These calculated values have been blurred a little, so none is exact.

Note that the approximate DFT-HSE06 metastable transition level below conduction band (-3/-4) for a pair made of a missing hafnium atom and zirconium on the hafnium site in baddeleyite-type HfO$_{2}$ (remark: Zr_Hf–v_Hf(-4) may not be converged) is about 3.57 eV.
Note on a pair made of a missing oxygen atom and tin on the silicon site in α-quartz SiO$_{2}$: metastable transition level below conduction band (+1/0) with approximate DFT-HSE06 is about 6.36 eV.
If approximate DFT-HSE06 is used for B on Al's site next to Ge on Al's site in wurtzite AlN (P63mc), the resulting metastable transition level below conduction band (+1/0) is 1.18 eV.
Property: metastable transition level below conduction band (+2/+1); system: C on O's site next to Sr on Hf's site in HfO2 (Pca21); approximate DFT-HSE06 value: 3.3 eV.
The value we adopt for the approximate DFT-HSE06 metastable transition level below conduction band (+2/+1) of fluorine on the nitrogen site in hexagonal GaN is -0.1 eV.
